Machine-learning estimates, not calculations

Q: What does ML-estimated r2SCAN+rVV10 give for a ScAlN2(110) [wurtzite (10-10)]/RbBr(110) stack?
A: The work of separation is 0.74 J/m^2.

Q: What does ML-estimated r2SCAN+rVV10 give for Ga(010) on NiGe(111) (MnP structure) (remark: this method has passed no lab check, and failed one on pairs that react)?
A: The work of separation is 1.91 J/m^2.

Q: What does ML-estimated r2SCAN+rVV10 give for a Ru7B3(11-20)/HgCdTe2(100) [zincblende (110)] stack (remark: this method failed a lab check: work of separation)?
A: The work of separation is 2.08 J/m^2.

Q: What does ML-estimated r2SCAN+rVV10 give for a NdAlO3(01-12)/TaON(100) stack?
A: The work of separation is 2.26 J/m^2.

Task: estimate the ML-estimated r2SCAN+rVV10 result for Pm-3m VRh3(110) on P-3m1 Ta2C(01-11).
Answer: work of separation 4.34 J/m^2

Q: What does ML-estimated r2SCAN+rVV10 give for a KLuS2(10-14)/NaInSe2(10-14) stack?
A: The work of separation is 0.89 J/m^2.

Q: What does ML-estimated r2SCAN+rVV10 give for a Nb3Se4(10-10)/CsBr(110) stack (remark: this method failed a lab check: work of separation)?
A: The work of separation is 0.7 J/m^2.

Q: What does ML-estimated r2SCAN+rVV10 give for F-43m LiZnN(110) on Pnma SrIn2O4(101)?
A: The work of separation is 1.5 J/m^2.

Q: What does ML-estimated r2SCAN+rVV10 give for Fm-3m Rh(100) on P63/mmc Hf(10-11)?
A: The work of separation is 6.03 J/m^2.

Q: What does ML-estimated r2SCAN+rVV10 give for a CaAg(010)/RuO2(101) stack?
A: The work of separation is 2.28 J/m^2.

Q: What does ML-estimated r2SCAN+rVV10 give for an Ag3Sn(100)/InGaO3(0001) stack (remark: this method failed a lab check: work of separation)?
A: The work of separation is 0.75 J/m^2.

Q: What does ML-estimated r2SCAN+rVV10 give for CuZn(110) on YAlO3(100) (orthorhombic perovskite structure) (remark: this method failed a lab check: a work of adhesion's change between two substrates)?
A: The work of separation is 1.11 J/m^2.